The (001) face of Li₂CoCu₈ intermetallic (P4/mmm, No. 123) was studied in ML-r2SCAN meta-GGA, where its surface energy equals 1.24 J/m2. V_Li migration in potassium lithium molybdenum oxide (KLi₂Mo₃O₁₂) (Pnma, No. 62) (ion charge: 1, path: the easiest) was studied in ML-HSE06 on a learned potential's paths, where its migration barrier equals 0.81 eV. barium indium selenide (Ba₃In₁₂Se₂₀) (Pmn2₁, No. 31) was studied in ML-r2SCAN meta-GGA, where its formation energy equals -0.99 eV/atom. C₄N₄Rb₂S (Imma, No. 74) was studied in ML-r2SCAN meta-GGA (remark: without LO-TO splitting), where its highest zone-center phonon equals 2311 cm-1. Within ML-r2SCAN meta-GGA, V2Se5 (C2/m) (at 300 K) is found to have an isotopically pure lattice thermal conductivity of 4.2 W/(m K). The (001) face of Y₄Pd₃Al₁₆ intermetallic (P4/mmm, No. 123) was studied in ML-r2SCAN meta-GGA, where its adsorption energy of NH3 by r2SCAN equals -0.95 eV. Within ML-r²SCAN+rVV10, C3H8CaNO7As (P21) is found to have a hole mass of 12.2 m_e. Within ML-r²SCAN with HSE06 band edges, MgLa on ZnS(110) (remark: this method failed a lab check) is found to have an electron barrier of 0.85 eV. amorphous La₂O₃-SiO₂-Al₂O₃ (30.8 mol% La₂O₃ and 19.5 mol% Al₂O₃, balance SiO₂) was studied in ML-r2SCAN meta-GGA (remark: a learned potential made the glass), where its formation energy equals -3.35 eV/atom. Within ML-r2SCAN meta-GGA, amorphous Ta72Sb23Mg5 oxide (remark: a learned potential made the glass) is found to have an estimated gap with tail states of 3.47 eV. Nb₂Se₃ on Cd₂SeTe(001) was studied in ML-r²SCAN with HSE06 band edges (remark: this method failed a lab check), where its electron barrier equals 0.29 eV. Within ML-r²SCAN with HSE06 band edges, PtSn on GaSb(100) (remark: this method failed a lab check) is found to have an electron barrier of 0.39 eV. Within ML-r²SCAN+rVV10 with HSE06 band edges, a Ni(111) contact to MoSSe monolayer (Se side down) (remark: this method failed a lab check) is found to have an electron barrier of 0.92 eV. I₃NNd₂ (P6₃/m, No. 176) was studied in ML-r2SCAN meta-GGA (remark: without LO-TO splitting), where its highest zone-center phonon equals 514 cm-1. amorphous B₂O₃-ZnO-SiO₂ (31 mol% ZnO and 28.2 mol% SiO₂, balance B₂O₃) was studied in ML-r²SCAN+rVV10 (remark: a learned potential made the glass), where its density equals 2.64 g/cm³. mercury zinc telluride (Hg₂Zn₃Te₅) (Imm2, No. 44) was studied in ML-r²SCANh, where its electronic permittivity equals 8.8. PtTa on amorphous ZrO2 was studied in ML-r2SCAN meta-GGA (remark: a learned potential made the glass; this method failed a lab check), where its effective work function equals 4.14 eV. Within ML-r2SCAN meta-GGA, Ba₂Nb₂O₁₀Te (Pbca, No. 61) is found to have an electronic permittivity of 3.86. Within ML-r²SCAN+rVV10 with HSE06 band edges, S vacancy in BaAu2S2 (Immm) (remark: further charges may be stable) is found to have a transition level above valence band (+1/0) of 0.13 eV. Within ML-r²SCAN+U+rVV10, Mn2Tl2VF13 (Pm) is found to have an estimated band gap of 1.11 eV. Lu₅Si₃ on Si(100), with interfacial Te was studied in ML-r²SCAN with HSE06 band edges (remark: this method failed a lab check), where its electron barrier equals 0.21 eV. Within ML-r²SCAN+rVV10, amorphous Al₂O₃-SnO₂-TeO₂ (32.1 mol% SnO₂ and 21.9 mol% TeO₂, balance Al₂O₃) (remark: a learned potential made the glass) is found to have a formation energy of -2.54 eV/atom. strontium copper oxide (Sr₄CuO₅) (C2/m, No. 12) was studied in ML-r2SCAN meta-GGA, where its estimated band gap equals 1.39 eV. lutetium iron nitride (Lu₂Fe₇N₉) (R3̄, No. 148) was studied in ML-r²SCAN, quasi-harmonic to first order, where its mean linear thermal expansion at 300 K by r2SCAN equals 4.9 10⁻⁶/K.